Surrogate-model predictions

* rock-salt MgO, one Be atom in an interstitial position directly beside the C interstitial: ML-estimated HSE06 binding energy (positive if they attract) (Be_i(+2) + C_i(0) → Be_i–C_i(+2)) 0.99 eV
* crystalline InGaZnO4, with Ga and Zn ordered in rows, Li on Zn's site next to Se on O's site: estimated HSE06 binding energy (positive if they attract) (Li_Zn(+1) + Se_O(+2) → Li_Zn–Se_O(+3)) 2.73 eV
* bulk 2H-MoS2, one Y atom in place of a host Mo atom in the first coordination shell of F substituting for S: estimated HSE06 pair binding energy (F_S(+1) + Y_Mo(-1) → F_S–Y_Mo(0)) 1.58 eV
* low quartz (SiO2), Be on Si's site next to Mg on Si's site: surrogate HSE06 equilibrium binding energy at the conduction band's bottom -2.76 eV
* alpha-quartz GeO2, substitutional calcium on the germanium sublattice next to a vacancy on the oxygen site: ML-estimated HSE06 binding energy for E_F pinned at mid-gap 3.45 eV
* germanium, Mn interstitial paired with a vanadium interstitial: estimated HSE Eb for Fermi level at the valence band maximum (energy cost of separating the pair) 0.12 eV
* monoclinic Ga2O3, nearest-neighbor pair of a W_Ga substitution and tungsten on the gallium site: ML-estimated HSE06 defect-pair binding energy for W_Ga(+1) + W_Ga(+2) → W_Ga–W_Ga(+3) -0.56 eV
* monoclinic HfO2 (P21/c), Ta_Hf-K_i complex: ML-HSE06 complex binding energy with E_F at mid-gap -0.09 eV
* zincite (ZnO), Na_Zn-Cu_i complex: ML-estimated HSE06 complex binding energy for total charge 0 0.87 eV
* diamond cubic Si, first-neighbour pair formed by interstitial Si and the Mn_i defect: surrogate HSE06 binding energy in the neutral charge state 2.36 eV
* HfZrO4 (Pc), P on O's site next to a vacancy of O, an ordered alloy: surrogate HSE06 binding energy for E_F pinned at the host's own trapped hole's level -2.47 eV
* sinoite (Si2N2O), Sc on Si's site next to a vacancy of N: ML-HSE06 binding energy (positive if they attract) (between neutral defects) 4.3 eV
* beta-Si3N4 (P63/m), hafnium atom occupying a silicon site paired with zinc on the silicon site: surrogate HSE06 binding energy for Hf_Si(0) + Zn_Si(0) → Hf_Si–Zn_Si(0) 0.41 eV
* wurtzite AlN, Fe_Al substitutional defect with a single Cl atom replacing N as its nearest neighbour: ML-estimated HSE06 charge-conserving binding energy for Cl_N(+1) + Fe_Al(-1) → Cl_N–Fe_Al(0) 1.54 eV
* zinc-blende InP, As on the In site paired with P at an In site: ML-estimated HSE06 defect-pair binding energy for As_In(0) + P_In(+2) → As_In–P_In(+2) 0.53 eV
* 4H-SiC, In on Si's site next to N on C's site: ML-predicted HSE06 association energy for In_Si(-1) + N_C(+1) → In_Si–N_C(0) 1.14 eV